Estimated by a model fitted to DFT

Crystal	Symmetry	Case	Functional	Remark	Result
monoclinic zirconium(IV) oxide	#14	barium–gallium defect pair (Ba_Zr–Ga_O)	ML-HSE	shallow levels aren't counted	(+1/+3) CTL above the VBM 2.51 eV
α-quartz silicon(IV) oxide	#154	yttrium–zirconium defect pair (Y_Si–Zr_Si)	ML-predicted HSE	shallow levels aren't counted	(-1/0) CTL above the VBM 2.43 eV
2H-moly disulfide	-	arsenic–oxygen defect pair (As_Mo–O_i)	estimated HSE	shallow levels aren't counted	(0/+1) CTL above the VBM 0.01 eV
rock-salt magnesium monoxide	-	boron–antimony defect pair (B_Mg–Sb_Mg)	surrogate HSE	shallow levels aren't counted	(0/+2) CTL above the VBM 4.79 eV
monoclinic hafnium(IV) oxide	#14	lanthanum–tellurium defect pair (La_Hf–Te_O)	ML-estimated HSE	shallow levels aren't counted	(-3/-1) CTL above the VBM 5.59 eV
monoclinic gallium sesquioxide	-	sodium–chromium defect pair (Na_Ga–Cr_i)	ML-estimated HSE	shallow levels aren't counted	(-1/0) CTL above the VBM 3.77 eV
ceria (CeO2)	Fm-3m	F on O's site next to Mn on Ce's site	surrogate HSE	shallow levels aren't counted	(+1/+2) CTL above the VBM 1.05 eV
C	Fd-3m	vacancy of C next to interstitial Cl	ML-predicted HSE	shallow levels aren't counted	(0/+1) CTL above the VBM 0.92 eV
zinc-blende GaAs	F-43m	Si on Ga's site next to Te on As's site	surrogate HSE	shallow levels aren't counted	(0/+2) CTL above the VBM 1.22 eV
wurtzite AlN	P63mc	Ge on Al's site next to Se on N's site	ML-estimated HSE	shallow levels aren't counted	(0/+2) CTL above the VBM 3.79 eV
anatase titanium(IV) oxide	-	copper–fluorine defect pair (Cu_i–F_i)	ML-HSE	shallow levels aren't counted	(+2/+3) CTL above the VBM 0.57 eV
sapphire (aluminum(III) oxide)	-	calcium–tin defect pair (Ca_Al–Sn_Al)	ML-predicted HSE	shallow levels aren't counted	(0/+1) CTL above the VBM 0.66 eV